Predictions of a model fitted to DFT for real and hypothetical materials (not simulated directly)

ML-r2SCAN shifted to the HSE06 gap gives Li2MgF4 (R-3m) a RI (long-wavelength limit) of 1.370.